Machine-learning estimates, not calculations

| crystal | symmetry | system | theory | result |
|---|---|---|---|---|
| HfSiO4 | I41/amd | migration of interstitial nitrogen, zircon-type, charge -1 | ML-predicted r2SCAN | diffusion barrier 1.27 eV |
| SiC | P63mc | Li migration by the vacancy mechanism, 4H, on Si's site, paired with a vacancy of Si, charge -2 | ML-estimated r2SCAN | kinetic barrier to long-range diffusion 3.56 eV |
| TiSi2 | Fddd | Pd_Si bound to a nearest-neighbour Si vacancy, C54 | estimated r2SCAN | migration barrier 1.16 eV |
| BeO | - | interstitial La atoms in charge state +3, wurtzite | surrogate r2SCAN | migration energy 2.56 eV |
| GaAs | - | Li_Ga–V_Ga pair [-5], zinc-blende | ML-r2SCAN | kinetic barrier to long-range diffusion 1.77 eV |
| GeO2 | P42/mnm | S migration by the vacancy mechanism, rutile, on O's site, paired with a vacancy of O, charge 0 | ML-estimated HSE06 | diffusion barrier 3.89 eV |
| GaSb | - | Ga-site B with an adjacent Ga vacancy, q = 0, zinc-blende | ML-r2SCAN | diffusion barrier 2.19 eV |
| hexagonal La2O3 | - | Ta atom at an interstitial site in charge state +5 | estimated r2SCAN | energy barrier for diffusion (excluding formation) 2.27 eV |
| LiTaO3 | - | interstitially diffusing Pt, q = +2, rhombohedral | ML-r2SCAN | migration barrier 2.13 eV |
| TaN | P-6m2 | N-site Zr with an adjacent N vacancy, WC-type | estimated r2SCAN | activation energy for migration 4.82 eV |
| bixbyite Sc2O3 | - | interstitially diffusing S [+2] | ML-predicted r2SCAN | rate-limiting migration barrier 1.59 eV |
| zinc-blende GaP | - | Mo_int in the +2 charge state | estimated r2SCAN | migration enthalpy 1.33 eV |